Surrogate-model predictions

rutile SnO2 [P42/mnm], As on O's site next to Cu on Sn's site by ML-predicted HSE06 (remark: shallow levels aren't counted) → ε(+4/+2) above the valence band maximum 1.25 eV
alpha-GaN, 1NN complex of one Cl atom in an interstitial position with one Ga atom in an interstitial position by surrogate HSE06 (remark: shallow levels aren't counted) → thermodynamic charge transition level (+3/+2) from the valence band 1.03 eV